# Values estimated by a neural network for materials that may not exist

ML-r2SCAN meta-GGA run on NiIrPt2 (space group P4/mmm, No. 123) finished: stiffness coefficient c12 = 183 GPa